ML-r²SCAN+rVV10 with HSE06 band edges predicts that orthorhombic platinum silicide (100)/orthorhombic magnesium silicon nitride (010) (remark: this method failed a lab check) has a Schottky barrier to the conduction band of 3.0 eV.

ML-r²SCAN+rVV10 with HSE06 band edges predicts that P4/nmm ZrSiSe(001) on P-4m2 HgCdTe2(112) [zincblende (110)] (remark: this method failed a lab check) has a Schottky barrier to the conduction band of 0.0 eV.

ML-r²SCAN+rVV10 with HSE06 band edges predicts that fcc palladium(100)/orthorhombic indium monosulfide (101) (remark: this method failed a lab check) has a Schottky barrier to the conduction band of 0.7 eV.

ML-r²SCAN+rVV10 with HSE06 band edges predicts that L12 NbIr3(110)/cubic barium zirconate (100) (remark: this method failed a lab check) has a Schottky barrier to the conduction band of 1.4 eV.

ML-r²SCAN+rVV10 with HSE06 band edges gives orthorhombic Ru4Si3(001)/trigonal GST(0001) (remark: this method failed a lab check) a Schottky barrier to the conduction band of 0.1 eV.

ML-r²SCAN+rVV10 with HSE06 band edges predicts that fcc copper(111)/cubic gallium arsenide (110) (remark: this method failed a lab check) has a Schottky barrier to the conduction band of 0.6 eV.

ML-r²SCAN+rVV10 with HSE06 band edges predicts that cubic iridium(100)/cubic SiGe(110) (remark: this method failed a lab check) has a Schottky barrier to the conduction band of 0.8 eV.

ML-r²SCAN+rVV10 with HSE06 band edges gives monoclinic molybdenum dioxide (100)/layered lithium niobite (0001) (remark: this method failed a lab check) a Schottky barrier to the conduction band of 2.2 eV.

ML-r²SCAN+rVV10 with HSE06 band edges gives cubic Mo3Ge(100)/monoclinic gallium oxide (100), lattice match 2 (remark: this method failed a lab check) a Schottky barrier to the conduction band of 0.2 eV.

ML-r²SCAN+rVV10 with HSE06 band edges predicts that rhombohedral nickel(II) sulfide (02-21)/orthorhombic iron diselenide (001) (remark: this method failed a lab check) has a Schottky barrier to the conduction band of 1.2 eV.

ML-r²SCAN+rVV10 with HSE06 band edges predicts that Pnma Ni2Si(100) on Ia-3 Pr2O3(110), fit 2 (remark: this method failed a lab check; 4f levels left out) has a Schottky barrier to the conduction band of 1.7 eV.

ML-r²SCAN+rVV10 with HSE06 band edges predicts that orthorhombic dimolybdenum carbide (101)/orthorhombic Rb2Se3(110) (remark: this method failed a lab check) has a Schottky barrier to the conduction band of 1.0 eV.

ML-r²SCAN+rVV10 with HSE06 band edges predicts that I4/mmm TiH2(112) on P42/mnm TiO2(110) (remark: this method failed a lab check) has a Schottky barrier to the conduction band of 0.4 eV.

ML-r²SCAN+rVV10 with HSE06 band edges gives tetragonal iron platinum (001)/tetragonal Ba3TiS5(001) (remark: this method failed a lab check) a Schottky barrier to the conduction band of 0.7 eV.

ML-r²SCAN+rVV10 with HSE06 band edges predicts that bcc tantalum(100)/hexagonal silicon nitride (10-10) (remark: this method failed a lab check) has a Schottky barrier to the conduction band of 3.0 eV.

ML-r²SCAN+rVV10 with HSE06 band edges predicts that fcc silver(111)/hexagonal indium nitride (0001)A (remark: this method failed a lab check) has a Schottky barrier to the conduction band of -0.5 eV.

ML-r²SCAN+rVV10 with HSE06 band edges gives orthorhombic copper monotelluride (001)/orthorhombic indium monosulfide (010) (remark: this method failed a lab check) a Schottky barrier to the conduction band of 0.3 eV.

ML-r²SCAN+rVV10 with HSE06 band edges gives tetragonal dicobalt boride (110)/orthorhombic antimony selenide (100) (remark: this method failed a lab check) a Schottky barrier to the conduction band of 0.6 eV.

ML-r²SCAN+rVV10 with HSE06 band edges gives R-3m Ti5Al2C3(0001) on Pm-3m Mg3NF3(100) (remark: this method failed a lab check) a Schottky barrier to the conduction band of 1.8 eV.

ML-r²SCAN+rVV10 with HSE06 band edges predicts that cubic LaRh2(111)/hexagonal molybdenum ditelluride (0001) (remark: this method failed a lab check) has a Schottky barrier to the conduction band of 0.3 eV.

ML-r²SCAN+rVV10 with HSE06 band edges gives Cmcm V2B3(010) on Pm-3m ScF3(100) (remark: this method failed a lab check) a Schottky barrier to the conduction band of 2.0 eV.

ML-r²SCAN+rVV10 with HSE06 band edges predicts that fcc copper(111)/trirutile magnesium antimonate (100) (remark: this method failed a lab check) has a Schottky barrier to the conduction band of 0.2 eV.

ML-r²SCAN+rVV10 with HSE06 band edges predicts that fcc thorium(100)/tetragonal zirconia(100) (remark: this method failed a lab check) has a Schottky barrier to the conduction band of 0.9 eV.

ML-r²SCAN+rVV10 with HSE06 band edges predicts that monoclinic Ni5Ge3(001)/rhombohedral Ba3As2O8(0001) (remark: this method failed a lab check) has a Schottky barrier to the conduction band of 2.2 eV.

ML-r²SCAN+rVV10 with HSE06 band edges gives tetragonal molybdenum disilicide (001)/cubic potassium chloride (100) (remark: this method failed a lab check) a Schottky barrier to the conduction band of 3.3 eV.

ML-r²SCAN+rVV10 with HSE06 band edges gives tetragonal molybdenum disilicide (001)/cubic potassium tantalate (110) (remark: this method failed a lab check) a Schottky barrier to the conduction band of -0.2 eV.

ML-r²SCAN+rVV10 with HSE06 band edges predicts that rock-salt terbium arsenide (100)/tetragonal InGaAs2(100) [zincblende (110)] (remark: this method failed a lab check; 4f levels left out) has a Schottky barrier to the conduction band of 0.2 eV.

ML-r²SCAN+rVV10 with HSE06 band edges gives Pm-3m CuAu3(111) on C2/c SrGa4O7(110) (remark: this method failed a lab check) a Schottky barrier to the conduction band of 1.6 eV.

ML-r²SCAN+rVV10 with HSE06 band edges predicts that η′-Cu6Sn5(110)/cubic lanthanum hafnate (110) (remark: this method failed a lab check) has a Schottky barrier to the conduction band of 2.2 eV.

ML-r²SCAN+rVV10 with HSE06 band edges gives Pm-3m Fe4N(111) on R-3c LaAlO3(01-12) (remark: this method failed a lab check) a Schottky barrier to the conduction band of 2.4 eV.

ML-r²SCAN+rVV10 with HSE06 band edges gives orthorhombic CaAg(001)/tetragonal dysprosium oxytelluride (101) (remark: this method failed a lab check; 4f levels left out) a Schottky barrier to the conduction band of 0.1 eV.

ML-r²SCAN+rVV10 with HSE06 band edges predicts that bcc tungsten(100)/orthorhombic molybdenum trioxide (100) (remark: this method failed a lab check) has a Schottky barrier to the conduction band of 0.2 eV.